Properties predicted by machine learning for known or invented materials

1. CoIn6AsO12 in C2/m, #12: ML-r2SCAN meta-GGA room-temperature resistivity 35.1 μΩ·cm
2. Nb28V4Ga2P35N in P21/m, #11: ML-DFT (PBEsol) room-temperature resistivity 91 μΩ·cm
3. CaHo2Te3 in P-3m1: ML-PBEsol + SOC room-temperature resistivity 44.9 μΩ·cm
4. Ta2Sn3Mo6 in Fm-3m, #225: ML-r2SCAN meta-GGA room-temperature resistivity 51 μΩ·cm
5. Sc3Ni5As3 in P63cm: ML-r2SCAN meta-GGA room-temperature resistivity 87 μΩ·cm
6. CoGa5 in F-43m, #216: ML-r2SCAN meta-GGA room-temperature resistivity 53 μΩ·cm
7. Ti2FeSb in P21/m: ML-DFT (PBEsol) room-temperature resistivity 107 μΩ·cm
8. EuNi2Si2 in I4/mmm, #139: ML-r2SCAN meta-GGA room-temperature resistivity 22.6 μΩ·cm
9. La2RhGa10 in I4/mmm: ML-r2SCAN meta-GGA room-temperature resistivity 31.9 μΩ·cm
10. TmRuSn in P-62m, #189: ML-r2SCAN meta-GGA room-temperature resistivity 89 μΩ·cm
11. ZrTi4Se8 in R-3m, #166: ML-PBEsol + SOC room-temperature resistivity 90 μΩ·cm
12. HfGe in Cmcm, #63: ML-PBEsol + SOC room-temperature resistivity 28.2 μΩ·cm